Formula; Space group; System; Functional; Remark; Result
ScCu2Ga/SiGe(110) interface; -; -; ML-r2SCAN with HSE06 band edges; this method failed a lab check; hole injection barrier 0.54 eV
Dy3CuSnS7 (dysprosium copper tin sulfide); P6_3; -; ML-r2SCAN meta-GGA; -; electron eff. mass (ab plane) 1.29 m_0
BiVO3; P-1; -; ML-r2SCAN+U; -; single-crystal elastic constant C44 57.2 GPa
intermetallic La2AgPt2; Immm; -; ML-r2SCAN meta-GGA; -; spectral reflectance R(λ) at 633 nm 47.9 %
Fr2CsRbNa2Sr6Sn6; I-4; -; ML-r2SCAN shifted to the HSE06 gap+SOC; -; refractive index at 589 nm for light polarized along c 3.51
Sr2PtZn3; Pmm2; -; ML-r2SCAN meta-GGA; -; ε2^inter(0.75 eV) 31.7
LiAlNi6Ge3 (lithium aluminum nickel germanide); P-1; -; ML-r2SCAN meta-GGA; -; DOS at the Fermi level 0.420 per eV per atom
Ti6C5 (titanium carbide); C2/m; -; ML-r2SCAN meta-GGA; -; rms electron group velocity at EF 4.48 ×10⁵ m/s
Y5Sc2O12 (yttrium scandium oxide); Pmn2_1; evaluated at temperature T = 300 K; ML-r2SCAN+U; -; median lifetime of the phonons responsible for heat conduction 7.2 ps
Nd2Y4AlGe8Au2; P3m1; -; ML-r2SCAN meta-GGA; -; absorption cross section per unit volume of a small sphere in water from 400 to 700 nm 13.9 μm²/μm³
MgAl2Te4 (magnesium aluminum telluride); P4/nbm; -; ML-r2SCAN+rVV10; -; average sound speed v_avg 2.10 km s⁻¹
ErMn3B (erbium manganese boride); P4mm; -; ML-r2SCAN meta-GGA; -; volume 14.5 Å3/atom